Surrogate-model predictions

| formula | theory | remark | work of separation W_sep [J/m^2] |
|---|---|---|---|
| HfSi (001) [Pnma] with a Mo5Si3 (110) [I4/mcm] overlayer | ML-estimated r²SCAN+rVV10 | - | 3.56 |
| IrGe4 (10-10) [P3_121] with a Ti3B4 (001) [Immm] overlayer | ML-estimated r²SCAN+rVV10 | - | 2.93 |
| Pb (111) [Fm-3m] with a Mg (0001) [P6_3/mmc] overlayer | ML-estimated r²SCAN+rVV10 | - | 1.12 |
| LaCd (110) [Pm-3m] with a WC (10-11) [P-6m2] overlayer | ML-estimated r²SCAN+rVV10 | - | 2.7 |
| InOF (100) [Fddd] with a SiO2 (101) [P4_12_12] overlayer | ML-estimated r²SCAN+rVV10 | - | 2.49 |
| LuPd (110) [Pm-3m] with a TiAl (110) [P4/mmm] overlayer | ML-estimated r²SCAN+rVV10 | - | 2.45 |
| P6/mmm YSi2(10-11) on P21/m Ir4Si5(100) | ML-estimated r²SCAN+rVV10 | - | 2.01 |
| HfB2 (10-11) [P6/mmm] with a TaC (100) [Fm-3m] overlayer | ML-estimated r²SCAN+rVV10 | - | 2.71 |
| YScO3 (100) [Pnma] with a CoAl2O4 (100) [Fd-3m] overlayer | ML-estimated r²SCAN+rVV10 | - | 2.64 |
| SiO2 (001) [P4_12_12] with a TaAs (001) [I4_1md] overlayer | ML-estimated r²SCAN+rVV10 | this method failed a lab check: work of separation | 1.4 |
| BaMoO3 (100) [Pm-3m] with a PdSb2 (100) [Pa-3] overlayer | ML-estimated r²SCAN+rVV10 | - | 1.04 |
| VIr3 (100) [Pm-3m] with a Rh2P (110) [Fm-3m] overlayer | ML-estimated r²SCAN+rVV10 | - | 4.92 |
| SrBiO3 (011) [P2_1/c] with a Li2O (111) [Fm-3m] overlayer | ML-estimated r²SCAN+rVV10 | - | 0.7 |
| Ba5Ta4O15 (0001) [P-3m1] with a CoSi2 (111) [Fm-3m] overlayer | ML-estimated r²SCAN+rVV10 | this method failed a lab check: work of separation | 0.57 |
| YOF (0001) [R-3m] with a SnS (100) [Pnma] overlayer | ML-estimated r²SCAN+rVV10 | - | 0.33 |
| Ni3B (010) [Pnma] with an InTe (111) [Fm-3m] overlayer | ML-estimated r²SCAN+rVV10 | - | 2.65 |
| TiN (100) [Fm-3m] with a FeAl3Si2 (001) [Pbcn] overlayer | ML-estimated r²SCAN+rVV10 | - | 2.12 |
| Pm (0001) [P6_3/mmc] with a V3Si (111) [Pm-3n] overlayer | ML-estimated r²SCAN+rVV10 | - | 3.33 |
| As2Te3 (001) [C2/m] with a Ta2AlC (0001) [P6_3/mmc] overlayer | ML-estimated r²SCAN+rVV10 | this method failed a lab check: work of separation | 3.04 |
| LaPb3 (100) [Pm-3m] with a Li (110) [Im-3m] overlayer | ML-estimated r²SCAN+rVV10 | - | 1.4 |
| ZrGe2 (021) [Cmcm] with a ScSi (010) [Cmcm] overlayer | ML-estimated r²SCAN+rVV10 | - | 2.02 |
| LaRh2 (111) [Fd-3m] with a Mo5Si3 (110) [I4/mcm] overlayer | ML-estimated r²SCAN+rVV10 | - | 3.4 |
| Ca3SnO (100) [Pm-3m] with an Au (100) [Fm-3m] overlayer | ML-estimated r²SCAN+rVV10 | this method failed a lab check: work of separation | 1.38 |
| TiO2 (112) [I4_1/amd] with a ZrO2 (100) [P4_2/nmc] overlayer | ML-estimated r²SCAN+rVV10 | - | 1.09 |
| Re(0001) on Bi2O3(−101) (bismite structure) | ML-estimated r²SCAN+rVV10 | this method failed a lab check: a work of adhesion's change between two substrates | 1.59 |
| ScPtSb (110) [F-43m] with an YH2 (111) [Fm-3m] overlayer | ML-estimated r²SCAN+rVV10 | this method failed a lab check: work of separation | 1.71 |
| P-3m1 CaCd2Sb2(0001) on R-3m Th3N4(0001) | ML-estimated r²SCAN+rVV10 | - | 0.94 |
| P-3m1 Ni2In3(01-11) on Pm-3m CuAu3(110) | ML-estimated r²SCAN+rVV10 | - | 2.33 |
| YPO4 (100)–Pb (001) interface | ML-estimated r²SCAN+rVV10 | this method failed a lab check: a work of adhesion's change between two substrates | 0.38 |
| I4/mcm CuAl2(110) on Pm-3m ThRh3(100) | ML-estimated r²SCAN+rVV10 | - | 5.88 |
| Cu2ZnGeS4 (103) [I-42m] with a Ru (0001) [P6_3/mmc] overlayer | ML-estimated r²SCAN+rVV10 | this method failed a lab check: work of separation | 2.48 |
| Pm-3m NdHg(111) on P-3m1 Cs2PtC2(11-20) | ML-estimated r²SCAN+rVV10 | this method failed a lab check: work of separation | 1.06 |